Values estimated by a neural network for materials that may not exist.

| Formula | Space group | Method | Spectral reflectance R(λ) at 633 nm [%] |
|---|---|---|---|
| Cu9Ni7AgSb3Te9Se8 | #146 | ML-r2SCAN | 42.0 |
| magnesium palladium rhodium boride (MgPd2RhB) | #123 | ML-r2SCAN | 63.9 |
| cerium monoarsenide | #221 | ML-r2SCAN | 44.6 |
| Ca2RhTa | P4/mmm | ML-r2SCAN | 56.4 |